Crystal & Symmetry & Functional & 11 component of the elastic stiffness tensor in Voigt notation [GPa] \\
\hline
Zr$_{2}$AlCo$_{4}$Ni$_{14}$ & I$\bar{4}$3m & ML-r²SCAN & 311 \\
CsMgCl$_{3}$ & P6$_{3}$/mmc & ML-r2SCAN+rVV10 & 37 \\
Ca7La14Nb6 & Pbam & ML-r²SCAN & 54 \\
SrCrO$_{4}$ & I4$_{1}$/amd & ML-r²SCAN & 134 \\